Estimates, from a fitted model

# ML-estimated lattice constant a [angstroms]; ML-estimated characteristic Debye temperature [kelvins]; ML-estimated highest phonon frequency [meV]; ML-estimated linear coefficient of thermal expansion [×10⁻⁶ K⁻¹]; ML-estimated enthalpy of formation [eV/atom]
Ag1 O9 Rb3 Se2 (P6_3/mmc) | 6.65, 211, 110, 32.0, -1.24
Dy1 Ge2 Mo2 (I4/mmm) | 4.456, 332, 37, 9.5, -0.48
Br6 Cr1 K1 Rb2 (Fm-3m) | 10.76, 139, 30, 33.4, -1.65
In1.548Ga0.172As0.26S3 (P-3m1) | 7.12, 241, 50, 14.1, -0.65
GaAl0.45V0.55F6 (R-3) | 5.501, 442, 87, 15.8, -3.22
AgIn0.95Ti0.05O2 (R-3m) | 3.543, 297, 78, 7.6, -1.30
YbEu2Al3 (P63/mmc) | 5.512, 236, 32, 18.9, -0.42
Al2 C1 La1 Rh2 (I4/mmm) | 4.494, 342, 83, 9.3, -0.77
KNi2As2 (I4/mmm) | 4.002, 212, 35, 26.7, -0.43
CeSbPt (F-43m) | 6.56, 233, 21, 12.0, -1.24
Cs1 Ru2 Sb2 (I4/mmm) | 4.504, 183, 34, 19.4, -0.30
N6 P2 Pr3 (I4/mmm) | 6.40, 439, 130, 8.7, -1.41
Cs2 F6 Li1 Sc1 (Fm-3m) | 7.80, 274, 62, 30.1, -3.61
Al3 Ga1 O8 Pb2 (Pn-3m) | 8.47, 354, 120, 6.0, -2.54
Ga2 Hf1 Ir1 (I4mm) | 7.12, 295, 30, 10.3, -0.73
Li2SiPd2 (P4/mbm) | 8.01, 301, 63, 17.4, -0.61